# Predictions of a model fitted to DFT (not first-principles results)

formula	symmetry	system	method	result
copper zirconium fluoride CuZrF$_{6}$	#2	(100) facet	ML-r2SCAN	estimated band gap at the surface 1.01 eV
Li5N4	R-3m	-	ML-r2SCAN	crystal density 1.90 g/cm³
intermetallic BaAl$_{6}$Ga$_{12}$	#166	-	ML-r2SCAN	width of the photon-energy range with hyperbolic dispersion 0.000 eV
intermetallic LiHfZn$_{3}$Ir	#5	-	ML-r2SCAN	modulus of the electron spin polarization P(E$_{F}$) 4.6 %